Approximate values from a learned model for possibly hypothetical materials

ML-r2SCAN+rVV10 gives WTe2(001) (Pmn21) deposited on Ho(0001) (P63/mmc) (remark: this method failed a lab check) a W_sep of 1.75 J/m2.

ML-DFT-r2SCAN gives amorphous Si59Ta28Al13 oxynitride with 10% N (remark: a learned potential made the glass) an energy of formation (E_form) of -2.71 eV/atom.

ML-DFT-r2SCAN predicts that the (100) surface of MgTe (Fm-3m) has an IP of 5.12 eV.

ML-r2SCAN+rVV10 predicts that ML InSe on a Sb(0001) electrode has an unrelaxed interfacial cleavage energy of 0.23 J/m2.

ML-r2SCAN+rVV10 with HSE06 band edges predicts that I4/mmm TiH2(101) on P63mc AlN(10-10) (remark: this method failed a lab check) has a Schottky barrier Φn of 2.54 eV.

ML-DFT-r2SCAN predicts that YCo2C2 (yttrium cobalt carbide) (I4/mmm) has a formation energy of -0.20 eV/atom.

ML-DFT-r2SCAN gives a Ti2Pd/Ga2AsSb(001) Schottky junction a γ_int of 0.19 J/m2.

ML-DFT-HSE06 predicts that Hf4Zr3N (Cmc21) has a predicted E_gap of 0.00 eV.

ML-DFT-r2SCAN gives amorphous Al0.5Si0.4La0.1O1.7 (remark: a learned potential made the glass) a total dielectric constant (electronic + ionic) of 7.8.

ML-DFT-r2SCAN gives ScZr2TiO (scandium zirconium titanium oxide) (P4/mmm) an unscreened plasma frequency of 3.28 eV.

ML-DFT-r2SCAN gives Ag3NbSe2S2 (Cmm2) a mh of 0.75 m_e.

ML-r2SCAN+rVV10 predicts that the (10-1) surface of Y5Zn6 (C2/m) has a surface energy σ of 1.34 J/m2.

ML-DFT-r2SCAN predicts that BaCdSi2O6 (I41/acd) (temperature: 300 K) has a κL (isotopically pure) of 1.90 W/m·K.

ML-r2SCAN+U predicts that ZnPd2HfO6 (zinc palladium hafnium oxide) (R3) has a modulus of rigidity (G) of 50 GPa.

ML-DFT-r2SCAN gives amorphous La0.41Al0.33Si0.16Ti0.1O1.63 (remark: a learned potential made the glass) a predicted electronic gap counting tail states of 3.78 eV.

ML-DFT-r2SCAN gives amorphous aluminum silicon oxynitride (Si/(Al+Si) = 0.49, N/(N+O) = 0.38) (remark: a learned potential made the glass) a total dielectric constant (electronic + ionic) of 7.9.

ML-DFT-r2SCAN predicts that the (10-12) facet of intermetallic Pr2CoIn3 (P63/mmc) has a work function Φ of 3.32 eV.

ML-DFT-HSE06 predicts that nitrogen incorporated on the oxygen sublattice in Ba2ZrO4 (barium zirconium oxide) (I4/mmm) (remark: further charges may be stable) has an E(+/0) - E_VBM of 1.50 eV.

ML-r2SCAN+rVV10 predicts that amorphous Si86Bi14 oxynitride with 20% N (remark: a learned potential made the glass) has a dens. of 3.29 g/cc.

ML-r2SCAN+rVV10 predicts that amorphous Ge0.35Se0.3As0.19Sb0.16 (remark: a learned potential made the glass) has a formation energy relative to the pure elements of -0.01 eV/atom.

an ML model of a learned potential gives amorphous Se0.52Ge0.33Si0.15 a dens. of 4.07 g/cc.

ML-DFT-r2SCAN predicts that Bi7ScO12 (C2/c) has an electron effective mass m* of 0.77 m_e.

ML-HSE06 on a learned potential's paths predicts that Y migration by the vacancy mechanism in Rb3YU6Sb2O24 (R-3m) (charge: 2, path: the easiest) has a migration energy barrier of 3.20 eV.

ML-r2SCAN with HSE06 band edges predicts that interstitial oxygen in PbW2O6 (lead tungsten oxide) (C2/c) (at the chemical potential limit most favorable to the defect) (remark: further charges may be stable) has a defect formation energy E^f for a mid-gap Fermi level of 2.01 eV.